Surrogate-model predictions

Crystal; Method; Remark; Work of separation [J/m²]
tetragonal Nb₅Te₄(110) deposited on rock-salt MgO(100); surrogate r2SCAN+rVV10; this method failed a lab check: work of separation; 0.3
monoclinic TiO(20-1) deposited on δ-NbN(100); surrogate r2SCAN+rVV10; -; 1.6
RuAl(110) on a NiSi(011) substrate; surrogate r2SCAN+rVV10; this method has passed no lab check, and failed one on pairs that react; 3.6
monoclinic CoGe(110) deposited on hcp Os(0001); surrogate r2SCAN+rVV10; -; 4.6
L12 ThRh₃(110) deposited on antiperovskite Sr₃BiN(110); surrogate r2SCAN+rVV10; this method failed a lab check: work of separation; 2.2
fcc Al(110) deposited on rhombohedral KPrO₂(0001); surrogate r2SCAN+rVV10; this method failed a lab check: work of separation; 0.4
TiAl(101) on a TiC(110) substrate; surrogate r2SCAN+rVV10; this method has passed no lab check, and failed one on pairs that react; 4.5
fcc Cu(111) deposited on hexagonal ZrNi₃(0001); surrogate r2SCAN+rVV10; -; 3.7
P63/mmc Nb2AlC(10-10) on R-3m PtCoO2(11-20); surrogate r2SCAN+rVV10; -; 2.4
cubic Ca(100) deposited on orthorhombic RuB₂(110); surrogate r2SCAN+rVV10; -; 2.4
B2 YAg(111) deposited on tetragonal Zr₂Ni(110); surrogate r2SCAN+rVV10; -; 3.2
P63/mcm Y5Ge3(0001) on R-3m Ca2AsI(0001); surrogate r2SCAN+rVV10; this method failed a lab check: work of separation; 0.6
Ni(001) on Sn-ended Ti2SnC(0001) (211 MAX structure); surrogate r2SCAN+rVV10; this method has passed no lab check, and failed one on pairs that react; 3.6
fcc Cu(110) deposited on monoclinic BiVO₄(010); surrogate r2SCAN+rVV10; this method failed a lab check: work of separation; 1.2
Imm2 Cu2GeTe3(101) on I4/mmm WSi2(101); surrogate r2SCAN+rVV10; -; 1.6
tetragonal Ti₄O₅(001) deposited on D03 Fe₃Al(100); surrogate r2SCAN+rVV10; -; 3.9
cubic ZrN(100) deposited on fluorite CaF₂(110); surrogate r2SCAN+rVV10; this method failed a lab check: work of separation; 0.9
hexagonal CuS(0001) deposited on fcc Pt(110); surrogate r2SCAN+rVV10; -; 2.5
tetragonal TiAl(001) deposited on cubic LaTe(100); surrogate r2SCAN+rVV10; -; 1.9
Cmcm Fe3Al2Si4(001) on Pnma TcP3(100); surrogate r2SCAN+rVV10; this method failed a lab check: work of separation; 2.9
cubic ScPt(111) deposited on rhombohedral MoS₂(0001); surrogate r2SCAN+rVV10; this method failed a lab check: work of separation; 1.3
cubic PbS(100) deposited on trigonal SrZn₂As₂(10-11); surrogate r2SCAN+rVV10; -; 0.7
Pm-3m LaZn(110) on Cmcm BaZnOS(110); surrogate r2SCAN+rVV10; this method failed a lab check: work of separation; 2.4
Pnma TiB(001) on P4/mmm TiAl(001); surrogate r2SCAN+rVV10; -; 4.7